Estimates only: a machine-learned model predicted what each named method would give, and no value below is a calculation or measurement. Some random noise has been added.

Our surrogate r2SCAN estimate of the bulk-to-interface transfer energy (dopant energy at the best interface site minus that in the semiconductor) for the Ga_Si substitutional defect placed at the TaB2-on-Si(110) interface (remark: an idealized interface) is -1.23 eV.
Using surrogate HSE06, we find that the binding energy (energy released when two neutral defects form a neutral pair) for Ca on a host lattice site directly beside Na occupying one Ge site in Ge (Fd-3m) is 2.8 eV.
For the Sb2Mg2V complex in Ge (Fd-3m) (remark: all defects neutral), the total cluster binding energy at the surrogate HSE06 level of theory is 5.81 eV.
Surrogate r2SCAN predicts the dopant segregation energy (positive if the dopant prefers the semiconductor interior to every interface site) for the ZrGe2/SiGe(110) interface with Sc at an interstitial site (remark: an idealized interface) to be -2.37 eV.
